Estimates, from a fitted model

For each compound: ML-estimated shear modulus G [GPa]; ML-estimated incompressibility [GPa]; ML-estimated formation enthalpy [eV/atom]; ML-estimated highest phonon frequency [cm⁻¹]; ML-estimated T_m [K]
P1 Se1 Ta1, 68 127 -0.80 413 1700
Mn1 O6 Si2 Zn1, 60 113 -2.70 1051 1400
SrEr2Te4, 21.8 42.7 -1.66 162 1700
Al0.76Zn0.04Co6.32V0.88 (space group Pm-3m), 84 185 -0.13 314 1400
C1 Ge1 Zr2, 94 167 -0.96 556 2400
Ca3 Cu2 F24 Na2 Sn3, 24.0 49.6 -3.01 652 1000
Ge1 Hf3 Si2, 93 153 -0.84 401 2400
Br4 Te1, 5.6 10.4 -0.39 226 450
As2 Ni3 (space group Cmc21), 49.4 144 -0.31 289 1300
Tm2Co3Ge9 (space group Cmcm), 54 113 -0.41 299 1200
Li2PBr2Cl3, 6.6 13.1 -1.25 496 470
V0.85CrP0.15O4, 63 93 -2.38 974 1700
Co1 Dy5 Ge2, 38.1 67 -0.69 202 1600
TaC0.9362N0.0598, 220 348 -0.74 657 3900
TbAsSe, 48.3 86 -1.60 227 1900
Cr1 Fe1 Sc1, 49.2 123 -0.13 327 1500
Mg2 Ni7, 61 137 -0.14 322 1400
Mg1 Ni1, 39.9 86 -0.15 287 1300
SrEu2Y2O7, 66 129 -3.64 630 2300
Al1 C1 Mo2, 112 209 -0.23 618 2200
Al4 Gd1, 44.3 78 -0.36 359 1400
Fe1 Ti1 Zr1 (space group P63/mmc), 36.6 126 -0.19 285 1500
N2 O1 Ti2, 90 197 -2.05 771 2000
Ni4Sn4.5Sb7.5 (space group Im-3), 41.0 79 -0.22 217 940